According to ML-r2SCAN+U+rVV10, Zr3MoCl12 (space group P63/mcm) has a μ0M of 0.01 T.